A fitted model's guesses for real and hypothetical materials.

With ML-HSE06, we obtain for cubic antiperovskite Mg₃PN a real part of the refractive index of 2.78. Calculations on Rb₃Ca₂PuO₆ (space group P4̄, tetragonal) with ML-r²SCAN+U and HSE06 yield a real part of the refractive index of 1.83. With ML-r²SCAN and r²SCAN+rVV10, we obtain for GeTe (space group P2₁/m, monoclinic) a real part of the refractive index of 5.39. Calculations on Rb₂Sr₁₀P₅F₇ (space group P4/nnc, tetragonal) with ML-r²SCAN, of the electrons alone, at long wavelengths yield a real part of the refractive index of 2.13.